Crystal	Space group	Functional	Estimated E_gap [eV]
Fe3Cu3Sn4Bi2Pd9	P4/mmm	ML-HSE06 hybrid DFT	0.00
GaCoAl2Ti3P6O24	P1, #1	ML-HSE06 hybrid DFT	1.93
SnCd5Mg18S24	P2, #3	ML-HSEsol	2.05
C26H36Al2Sb6N2	P-1, #2	ML-HSE06 hybrid DFT	1.85
AlBi2CuNa2Te6	I-42d, #122	ML-HSE06 hybrid DFT	1.17
Li2BeZnGa2As4	Fmm2	ML-DD-r2SCANH with spin-orbit coupling	1.39
Sn4Sc8Cd4AsP15	Cm, #8	ML-HSE06 hybrid DFT	0.78
Li3NpSb2S6	C2/m	ML-HSE06 hybrid DFT	2.01
Tl2Ti2Ge2TeO11	C2/c, #15	ML-G0W0 with spin-orbit coupling	4.41
InCdMg5NaO8	Immm, #71	ML-HSE06 hybrid DFT	3.80
TiSi7S16	R3m	ML-HSE06+D3	1.83
Ba2Cs2O3	R-3m, #166	ML-DD-r2SCANH with spin-orbit coupling	3.50
Ta2Rh2AgSb	I-42d	ML-HSE06 hybrid DFT	1.08
Ag3Li3Rb2CsP11	Cc, #9	ML-HSE06 hybrid DFT	1.78
Y3In4Bi2As2	Cmcm	ML-HSE06 hybrid DFT	0.00
Co2SrGe2	I4/mmm, #139	ML-HSE06 hybrid DFT	0.00
GaFeRbF6	Imma, #74	ML-HSE06 hybrid DFT	3.25
C3H7O8Yb	I41/a, #88	ML-DD-r2SCANH with spin-orbit coupling	6.99
Os3Co2VBa6O16	P2/m, #10	ML-HSE06 hybrid DFT	1.26
Fe5V19O40	P-1, #2	ML-HSE06 hybrid DFT	1.12
K2GaAsBr6	R3	ML-HSE06 hybrid DFT	2.20
C4H2N5O6Rb	Pc	ML-HSE06 hybrid DFT	3.58
Cd2PbTl3F9	P-3m1, #164	ML-HSE06 hybrid DFT	4.42
Be2ZnSe3	Cc, #9	an ML model of an optimally tuned hybrid with spin-orbit coupling	4.04